Estimates, from a fitted model

# ML-estimated band gap [electron-volts]; ML-estimated heat of formation [eV atom⁻¹]; ML-estimated melting temperature T_m [kelvins]; ML-estimated thermal conductivity [W/mK]
Rb₂GeI₆O₁₈ (R3̄, rhombohedral) is 3.88, -0.73, 740, 0.9
OsLa₂O₅ is 0.47, -2.83, 2100, 3.0
TlLuO2 (R-3m) is 2.44, -2.60, 1700, 2.1
Fe0.24SZn0.76 is 2.56, -0.91, 1700, 4.9
MnPdO2 is 1.59, -1.43, 1800, 37
B₀.₉₄Cl₀.₀₆ (R3̄m, rhombohedral) is 2.54, -0.24, 2200, 36
SrFe2Cu4O9 is 0.74, -1.39, 1300, 2.6
Ba3GaS3.84Te0.16Cl is 3.49, -2.13, 1600, 0.9
K₃AsSe₂.₈S₀.₂ is 2.20, -1.06, 840, 0.75
Tl2Al2Mn3O10 is 1.73, -2.09, 1500, 2.9
P₂Pd₃O₈ is 2.44, -1.64, 1100, 6.8
RbH₅S₃ (Pca2₁, orthorhombic) is 4.73, -0.46, 360, 1.6
PrKGeS₄ is 3.16, -1.48, 1300, 1.2
Ga₀.₈In₀.₂As₀.₃₅P₀.₆₅ is 1.96, -0.46, 1300, 7.8
Cd₂Ga₀.₃AgAl₀.₇Te₄ is 1.49, -0.44, 1100, 1.0
Ba₀.₄₈Sr₀.₅₂O is 4.67, -2.95, 2300, 2.5